Q: What does ML-r²SCAN give for MnHf2S4 (C2/m)?
A: The saturation magnetisation μ_0M_s is 0.031 T.